Properties predicted by machine learning (not calculations).

Compound & Method & Remark & Conduction band step from the first layer to the second layer [eV] \\
\hline
β-(Al$_{x}$Ga$_{1-x}$)$_{2}$O$_{3}$ (x = 0.375)–β-(In$_{x}$Ga$_{1-x}$)$_{2}$O$_{3}$ (x = 0.125) heterointerface grown on β-Al$_{0.25}$Ga$_{1.75}$O$_{3}$(001) & an ML model of a dielectric-dependent hybrid + SOC & this method failed a lab check & -0.83 \\
SrZr0.25Ti0.75O3/BaTiO3 on SrTiO3(001) & an ML model of a dielectric-dependent hybrid + SOC & this method failed a lab check & -0.14 \\